Properties predicted by machine learning (not calculations):

Task: estimate the ML-r2SCAN with HSE06 band edges result for the ScSn2/InAlAs2(001) contact (remark: this method failed a lab check).
Answer: p-type SBH 1.17 eV

Q: What does ML-r2SCAN with HSE06 band edges give for the RhIn/AlGaN2(000-1) contact (remark: this method failed a lab check)?
A: The p-type SBH is 1.27 eV.